At the ML-r²SCAN level, PtGa2/O-terminated diamond(100) shows an interface energy of -1.99 J/m².
According to ML-HSE06+SOC, the AlGaSb (Al content 31.25%)/In0.1875Al0.3125Ga0.5As0.125Sb0.875 heterojunction (substrate: In0.375Ga0.625Sb(110)) (remark: this method failed a lab check) has an electron barrier from the first layer into the second of -0.14 eV.
According to ML-r²SCAN and r²SCAN+rVV10, Li3YBi2S6 (lithium yttrium bismuth sulfide) (C2/m) has a static dielectric constant of 54.0.
At the ML-HSE06+SOC level, the InGaSb (In content 31.25%)/GaAsSb (Sb content 68.75%) heterojunction (substrate: InAs(001)) (remark: this method failed a lab check) shows an electron barrier from the first layer into the second of -0.22 eV.